Approximate values from a learned model for possibly hypothetical materials (not simulated directly).

SnCaAsP in Cc; ML-r²SCAN and r²SCAN+rVV10; optical dielectric constant 9.2
Mg$_3$GeBi$_2$Te$_5$Se$_2$ in P$\bar{1}$; ML-r²SCAN; r2SCAN high-frequency relative permittivity 14.6
Ag2CdGeS4 in Pmn21; ML-r²SCANh; optical dielectric constant 5.77
BaGeTeO$_6$ in P$\bar{3}$1c; ML-r²SCAN and HSE06; optical dielectric constant 3.14
Ba2ScAlSe5 in Cmc21; ML-r²SCAN and r²SCAN+rVV10; optical dielectric constant 5.80
La3Ta2Nb3Co6O23 in P2/m; ML-r²SCAN; r2SCAN high-frequency relative permittivity 5.58
Sr2Zr3O8 in R-3m; ML-HSE06; optical dielectric constant 3.49
Bi$_6$PbO$_{12}$ in P$\bar{1}$; ML-HSE06; optical dielectric constant 5.87
In$_2$Ba$_3$O$_6$ in I4/mmm; ML-r²SCAN; optical dielectric constant 4.21
PbSeS in Ima2; ML-r²SCAN; r2SCAN high-frequency relative permittivity 11.7
U$_2$SrO$_7$ in I4$_1$/amd; ML-HSE06; optical dielectric constant 3.96
WBe$_2$BaN$_4$ in P2$_1$/c; ML-r²SCAN; r2SCAN high-frequency relative permittivity 5.38
Lu$_3$Rb$_4$K$_2$Si$_{12}$O$_{30}$F$_3$ in Pc; ML-r²SCAN; optical dielectric constant 2.39
Nb$_2$BaO$_6$ in Pmma; ML-HSE06; optical dielectric constant 4.79
Os$_{14}$Al$_4$Ra$_7$O$_{47}$ in P$\bar{3}$1m; ML-HSE06; optical dielectric constant 5.88
ordered Cs$_{0.5}$Rb$_{1.5}$GeS$_3$ in C2/m; ML-r²SCAN; r2SCAN high-frequency relative permittivity 3.47
LiBS$_2$ in I$\bar{4}$2d; ML-r²SCAN; r2SCAN high-frequency relative permittivity 5.12
PbMgO$_2$ in R$\bar{3}$m; ML-r²SCAN; optical dielectric constant 6.26
InAgSeO in I2$_1$2$_1$2$_1$; ML-r²SCAN; optical dielectric constant 7.66
In$_2$CaP$_2$ in P6$_3$/mmc; ML-r²SCAN; r2SCAN high-frequency relative permittivity 10.1
ULi$_2$Br$_6$ in C2/m; ML-HSE06; optical dielectric constant 3.35
SrPO$_4$ in P$\bar{1}$; ML-HSE06; optical dielectric constant 2.51
V$_2$Nb$_9$CaCl$_3$O$_{27}$ in P$\bar{1}$; ML-HSE06; optical dielectric constant 4.38
Ge$_2$SiSe$_6$ in I$\bar{4}$2d; ML-HSE06; optical dielectric constant 6.34
MnNa$_3$H$_5$ in I4/mcm; ML-HSE06; optical dielectric constant 3.15
AgIrS2 in P63/mmc; ML-r²SCAN; optical dielectric constant 10.7
PaBi$_3$O$_7$ in C222$_1$; ML-r²SCAN; r2SCAN high-frequency relative permittivity 5.96
PbBa$_2$SO$_6$ in Fm$\bar{3}$m; ML-HSE06; optical dielectric constant 4.20
Sn$_8$PdZn$_{15}$O$_{32}$ in C2/m; ML-HSE06; optical dielectric constant 3.91
ordered Ga$_2$Se$_{0.5}$S$_{2.5}$ in Imma; ML-r²SCAN; r2SCAN high-frequency relative permittivity 7.95
NH$_4$In(C$_2$O$_4$)$_2$·2H$_2$O in P6$_2$22; ML-r²SCAN; optical dielectric constant 2.37
AgNO3 in R3m; ML-HSE06; optical dielectric constant 3.01